BaSnO3–SrZrO3 heterointerface, pseudomorphic on PbTiO3(001) / an ML model of a dielectric-dependent hybrid+SOC (remark: this method failed a lab check) / conduction band offset ΔE_c (positive if lower in BaSnO3) 2.50 eV
GeHfSe6 in C2/m, No. 12, N_Se center / ML-r²SCAN+rVV10 with HSE06 band edges (remark: further charges may be stable) / transition level ε(+/0) measured from the VBM 0.01 eV
Ba2Pd5Sb4 in P321 / ML-r2SCAN / mean linear CTE at 300 K 14.2 10⁻⁶/K
amorphous Ti71Si25Y4 oxide / ML-r2SCAN (remark: a learned potential made the glass) / ΔE_form -2.92 eV/atom
AgZnInSe3 in Cm, at 300 K / ML-r²SCAN+rVV10 / k_L (no isotope scattering) 1.39 W m⁻¹ K⁻¹
PuGeS3 in P-31m, (0001) surface / an ML model of the study of adsorption in HSE06 (starting from r²SCAN's structures) / CH3 adsorption energy (HSE06) 1.22 eV
CsO2Y in R-3m, No. 166 / ML-r²SCAN+rVV10 / shear modulus G 48.8 GPa
nickel containing dissolved fluorine at 450 kelvin / ML-r2SCAN / Gibbs free energy of grain boundary segregation -1.48 eV
Ba7MgSn12O32 in Cm / ML-r²SCANh / formation energy per atom -2.25 eV/atom
BeO2 in I4/mmm, No. 139 / ML-r²SCANh (remark: without LO-TO splitting) / highest Γ-point phonon frequency 1108 cm⁻¹
amorphous AlSiZrOx (Al:Si:Zr = 67:21:12) / ML-r²SCAN with HSE06's shift (remark: a learned potential made the glass; this method failed a lab check) / estimated optical band gap (Tauc) 5.69 eV
AgTi(1 0 1) surface in P4/mmm, No. 123 / ML-r2SCAN / surface energy 1.53 J/m2
amorphous Hf–W (69 at.% Hf and 31 at.% W, mass density 3.463 g cm⁻³) / ML-r²SCAN+rVV10 (remark: a learned potential made the glass) / per-atom formation energy 0.43 eV/atom
O6OsSr2Tb in C2/m, No. 12 / ML-r2SCAN / formation energy per atom -2.75 eV/atom
HfN4Zr4(0 0 1) surface in I4/m, No. 87 / ML-r2SCAN / workfunction 2.73 eV
Si in Fd-3m, No. 227, Ni_Si center / ML-r2SCAN (remark: further charges may be stable) / transition level ε(+/0) measured from the VBM 0.20 eV